{"compound": "Rh4ScSn6", "space_group": "I-42m, tetragonal", "method": "ML-r2SCAN meta-GGA", "unscreened Drude ħω_p [eV]": 2.9}
{"compound": "Ho3Ir4Si10Sr2", "space_group": "P4/mbm, tetragonal", "method": "ML-r2SCAN meta-GGA", "remark": "4f moments left out", "maximum spin moment within an atomic sphere [μ_B]": 0.2}
{"compound": "FeAu3Li4", "space_group": "Immm", "method": "ML-r2SCAN meta-GGA", "elastic constant C13 [GPa]": 47}
{"compound": "AgMnO2", "space_group": "C2/m", "method": "ML-r2SCAN+U", "maximum spin moment within an atomic sphere [μ_B]": 3.4}
{"compound": "HgMg2Te3", "space_group": "Cc, monoclinic", "system": "substitutional Li impurity at the Mg site (LiMg)", "method": "ML-r2SCAN+rVV10 with HSE06 band edges", "remark": "further charges may be stable", "(-/0) acceptor level below the conduction band [eV]": 1.8}
{"compound": "LaMg3S12Sc3Y2", "space_group": "Imma, orthorhombic", "system": "at 300 kelvin", "method": "ML-r2SCAN meta-GGA", "lattice thermal diffusivity α_L [mm²/s]": 2.9}
{"compound": "Au4Ca3Y", "space_group": "P4/mmm, tetragonal", "method": "ML-r2SCAN meta-GGA", "elastic constant C11 [GPa]": 94}
{"compound": "Al9Ir6Mn3Nb5Zr", "space_group": "I4/m, tetragonal", "method": "ML-r2SCAN meta-GGA", "minimum plasma frequency [eV]": 1.6}
{"compound": "BaMg3O4", "space_group": "Cmmm, orthorhombic", "system": "at 300 kelvin", "method": "ML-r2SCAN meta-GGA", "100 × τ_4ph⁻¹/τ_total⁻¹ for heat-carrying modes": 13}
{"compound": "PdGaAl", "space_group": "R-3m", "method": "ML-r2SCAN meta-GGA", "D(E_F) [per eV per atom]": 0.33}
{"compound": "YPd12Sn3", "space_group": "P4/mmm", "method": "ML-r2SCAN meta-GGA", "mass density [g/cm³]": 11}
{"compound": "CdCrO2", "space_group": "R-3m", "method": "ML-r2SCAN+U", "in-plane (ab) hole effective mass [m_0]": 1.1}
{"compound": "ordered LiZr0.75Ti0.25AgSe3", "space_group": "Pc, monoclinic", "method": "ML-r2SCAN meta-GGA", "electronic band gap at the r2SCAN level without SOC [eV]": 1.0}
{"compound": "Rb3In2AlTe6", "space_group": "I4/mcm", "method": "ML-r2SCAN+rVV10", "cohesive energy per atom [eV per atom]": 3.1}
{"compound": "Ce18In7Sb", "space_group": "I4/m", "method": "ML-r2SCAN meta-GGA", "net spin moment [μB per atom]": 0.62}
{"compound": "ordered BeSiAs1.5P0.5", "space_group": "C2, monoclinic", "method": "ML-GW (G0W0 from r2SCAN)", "estimated minimum vertical band gap in the presence of SOC [eV]": 1.9}
{"compound": "ordered Sr1.5Ca1.5S2C", "space_group": "P-62m, hexagonal", "method": "ML-r2SCAN+rVV10 shifted to the HSE06 gap", "direct contribution to the absorption coefficient at 589 nm [per μm]": 1}
{"compound": "Ca14Hf9Ru7", "space_group": "Fm-3m, cubic", "method": "ML-r2SCAN meta-GGA", "density of states at the Fermi energy [per eV per atom]": 0.7}
{"compound": "Ba2H3Ir3O10Pb", "space_group": "Pc, monoclinic", "method": "ML-r2SCAN meta-GGA", "polaron binding energy for holes [meV]": 121}
{"compound": "F6Rb2V", "space_group": "P-3m1, trigonal", "method": "ML-r2SCAN meta-GGA", "conduction-band effective mass parallel to the ab plane [m_0]": 24}
{"compound": "MgNi5Rh5Sr3", "space_group": "Fmm2, orthorhombic", "method": "ML-r2SCAN meta-GGA", "λ_dip (reflectance) [nm]": 470}
{"compound": "Au5Ir6Mg9Zr", "space_group": "F-43m, cubic", "method": "ML-r2SCAN meta-GGA", "interband part of Im ε(ω) at a photon energy of 0.5 eV": 86}
{"compound": "Y6HfGa10Pd8", "space_group": "P6222", "method": "ML-r2SCAN+rVV10", "cohesive energy per atom [eV per atom]": 4.8}
{"compound": "Al2CdSeTe3", "space_group": "P1, triclinic", "method": "ML-r2SCAN+rVV10 and r2SCAN", "electron Fröhlich coupling constant": 0.4}
{"compound": "C3Th2V2", "space_group": "C2/m, monoclinic", "system": "neutral C vacancy (Vac_C), μ_C at the C-rich limit", "method": "ML-r2SCAN meta-GGA", "variation of the total magnetic moment [μ_B]": 0.0}
{"compound": "AuNbO8SrW", "space_group": "P-1, triclinic", "method": "ML-r2SCAN shifted to the HSE06 gap", "ideal PCE at 0.5 μm absorber thickness (direct transitions only) [%]": 2}
{"compound": "RbInW2O8", "space_group": "Pnma", "method": "ML-r2SCAN shifted to the HSE06 gap", "direct absorption edge (α = 1 μm⁻¹) [eV]": 5.5}
{"compound": "RbSi3HCO8", "space_group": "P-1, triclinic", "method": "ML-r2SCAN meta-GGA", "elastic constant C66 [GPa]": 25}
{"compound": "F10Sm2SnZn", "space_group": "Cmc2_1, orthorhombic", "method": "ML-r2SCAN shifted to the HSE06 gap with spin–orbit coupling", "remark": "4f levels left out", "estimated offset of the absorption onset above the band gap [eV]": 0.14}
{"compound": "InLuMn2O10Pd3", "space_group": "R3, rhombohedral", "method": "ML-r2SCAN+U shifted to the HSE06 gap", "estimated offset of the absorption onset above the band gap [eV]": 0.10}
{"compound": "Al2GaMn2O2Ta", "space_group": "P-4m2, tetragonal", "method": "ML-r2SCAN meta-GGA", "SOC-corrected cohesive energy [eV per atom]": 4.9}
{"compound": "AgBa6Zn5", "space_group": "Cmmm, orthorhombic", "method": "ML-r2SCAN meta-GGA", "α_s (opaque sample) [%]": 38}